Output of a DFT surrogate for real and hypothetical materials (not simulated directly).

## C9H8OS [P212121]
ML-DFT-HSE06 results
high-frequency dielectric constant: 3.02

## Ge2WN4 [P6_3/mmc]
ML-DFT-HSE06 results
high-frequency dielectric constant: 7.12